At the ML-r²SCAN level, ZrRu2GeN (Cmcm) shows an elastic modulus c33 of 374 GPa.
According to ML-r²SCAN, Ti(PbO3)2 (P21/c) has an ionic contribution to the dielectric constant of 27.1.
At the ML-DD-r2SCANH with spin-orbit coupling level, GdAlTeO6 (P312) shows a difference between the lowest direct and fundamental band gaps (E_dir − E_g) in DD-r2SCANH of 0.143 eV.
According to ML-r²SCAN, Al3Sn (Pm-3n) has a density of states at the Fermi level of 0.430 per eV per atom.